amorphous (SiO₂)₀.₉₀₁(Ta₂O₅)₀.₀₉₉ was studied in ML-r²SCAN (remark: a learned potential made the glass), where its per-atom formation energy equals -2.92 eV/atom.